# A fitted model's guesses

1. AlCr4O12 (space group R3c), at 300 K: ML-DFT (r2SCAN) isotopically pure lattice thermal conductivity 1.6 W/m·K
2. Nb, dilute Rh solute: ML-DFT (r2SCAN) ΔH_sol (elemental solute reference) -1.4 eV
3. AgGeSb2 (space group I-42d): ML-DFT (r2SCAN) predicted energy band gap 0.0 eV
4. Lu3NbO7 (space group C2221): ML-hybrid DFT (HSE06) predicted energy band gap 4.3 eV
5. Pb2HgO2I2 (space group C2/m): ML-DFT (r2SCAN) electronic dielectric permittivity ε_el (r2SCAN meta-GGA) 6.1
6. Nb5Si3/GaN(10-10) stack: ML-DFT (r2SCAN) interfacial energy per unit area (γ_int) 1.9 J m-2
7. Al(P) alloy at 900 K: ML-DFT (r2SCAN) free energy of grain boundary segregation -0.6 eV
8. InBe12 (space group I4/mmm): ML-DFT (r2SCAN) predicted energy band gap 0.0 eV
9. KBrF6 (space group R-3): ML-HSE06+D3 enthalpy of formation -1.4 eV atom⁻¹
10. amorphous Zr0.6Y0.4O1.8 deposited on 1L WS2: ML-r²SCAN with hybrid band edges (remark: a learned potential made the glass; this method failed a lab check) conduction band offset (barrier for electrons) 2.3 eV
11. YAgSn (space group P63mc): ML-DFT (r2SCAN) room-temperature resistivity 31 μΩ·cm
12. Y9Nb6TlTe11Se6 (space group Pmm2): ML-DFT (r2SCAN) G-modulus 36 GPa